These calculated values have been blurred a little, so none is exact

2H-AlN, O on N's site next to Sc on Al's site by approximate HSE06 → binding energy (positive if they attract) (O_N(0) + Sc_Al(0) → O_N–Sc_Al(0)) 0.76 eV